Please note that all values here are machine-learned estimates of the indicated method's results, not actual calculations or measurements. Some random noise has been added.

The surrogate r2SCAN+rVV10 functional places the relaxed separation energy per unit area for the Cr(110)-on-Zr-terminated SrZrO₃(101) interface carrying H at a dose of 4.5e14 cm^-2 (remark: this method failed a lab check: a work of adhesion's change between two substrates) at 1.4 J m⁻².
Surrogate r2SCAN+rVV10 | an overlayer of Al(111) on C49-type TiSi₂(010) with Al impurities at 8.0e14 cm⁻² at the buried interface (remark: this method has passed no lab check, and failed one on pairs that react) | work of separation (relaxed, with the impurity staying on whichever surface gives the lower energy) | 1.9 J m⁻²
For the Au(001)/TiN(001) stack with 10.0 atoms/nm² of B between the layers (remark: not checked against measurements), surrogate r2SCAN gives the interfacial work of separation as about 1.0 J m⁻².
In this work, the relaxed separation energy per unit area for MoB(112) coated with Au(111), with C impurities at 1.1e15 cm⁻² at the boundary (remark: this method has passed no lab check, and failed one on pairs that react) at the surrogate r2SCAN+rVV10 level is 1.1 J m⁻².
For the relaxed adhesion energy (work per area to split the interface, minimized over which surface keeps the impurity) of K(110) on TiSi(001) with 7.1 Cl atoms per square nanometre where the two meet (remark: not checked against measurements), surrogate r2SCAN yields 0.6 J m⁻².
For a film of Ag(111) on InTaO₄(010) with H at an areal density of 13.4 nm^-2 at the interface (remark: not checked against measurements), the surrogate r2SCAN interfacial work of separation (both surfaces relaxed, impurity retained by the one that binds it more strongly) is 0.3 J m⁻².
We consider Sb(0001) bonded to Si-terminated W₅Si₃(110) with 1.12 ML of Cl in between (remark: not checked against measurements), for which the surrogate r2SCAN relaxed interfacial work of separation is 0.1 J m⁻².
